| formula | space group | method | energy of formation [eV per atom] |
|---|---|---|---|
| BiCrF$_6$ | #148 | ML-r²SCAN+U | -2.79 |